Surrogate-model predictions

I4/mmm Gd$_2$BiO$_2$(103) covered by Fm$\bar{3}$m Yb(100) by ML-r2SCAN+rVV10 => work of separation 1.27 J/m²
Fm-3m Pd(111) on P6222 NbGe2(0001) by ML-r2SCAN+rVV10 => work of separation 4.08 J/m²
R$\bar{3}$m GaGeTe(0001) covered by Pm$\bar{3}$m SrTl(100) by ML-r2SCAN+rVV10 (remark: this method failed a lab check: work of separation) => work of separation 0.92 J/m²
Pm$\bar{3}$m VTc(110) covered by Pnma NiSi(111) by ML-r2SCAN+rVV10 => work of separation 4.88 J/m²
P63/mmc Hf(0001) on I-4 ZnIn2Se4(100) by ML-r2SCAN+rVV10 (remark: this method failed a lab check: work of separation) => work of separation 2.15 J/m²
I4/m Nb$_5$Se$_4$(100) covered by Fm$\bar{3}$m Rh(111) by ML-r2SCAN+rVV10 => work of separation 2.04 J/m²
Pnma Cr$_3$C(010) covered by Pm$\bar{3}$m CoAl(110) by ML-r2SCAN+rVV10 => work of separation 4.92 J/m²
I4/mmm ZrH2(101) on Fm-3m Tl2PtCl6(111) by ML-r2SCAN+rVV10 (remark: this method failed a lab check: work of separation) => work of separation 1.41 J/m²
Immm RbO(013) covered by Pm$\bar{3}$m PbTiO$_3$(110) by ML-r2SCAN+rVV10 => work of separation 0.4 J/m²
Cmcm Sr$_3$Sn$_2$O$_7$(100) covered by Fm$\bar{3}$m Ir$_2$P(110) by ML-r2SCAN+rVV10 (remark: this method failed a lab check: work of separation) => work of separation 0.88 J/m²
P6$_3$/mmc Tm(0001) covered by Pm$\bar{3}$m LuMg(111) by ML-r2SCAN+rVV10 => work of separation 2.25 J/m²
P3$_1$21 GeO$_2$(10$\bar{1}$0) covered by Fm$\bar{3}$m Pd(111) by ML-r2SCAN+rVV10 (remark: this method failed a lab check: work of separation) => work of separation 2.5 J/m²
F$\bar{4}$3m ZnSe(100) covered by Pm$\bar{3}$m CsPbBr$_3$(110) by ML-r2SCAN+rVV10 => work of separation 0.27 J/m²
R$\bar{3}$m BaGeF$_6$(10$\bar{1}$0) covered by I4/mmm CaO$_2$(001) by ML-r2SCAN+rVV10 => work of separation 0.36 J/m²
R$\bar{3}$m LiPb(10$\bar{1}$1) covered by Cmcm ZrTe$_5$(010) by ML-r2SCAN+rVV10 => work of separation 1.02 J/m²
Fm$\bar{3}$m Li$_3$Sb(111) covered by P6/mmm SrPd$_5$(0001) by ML-r2SCAN+rVV10 (remark: this method failed a lab check: work of separation) => work of separation 2.1 J/m²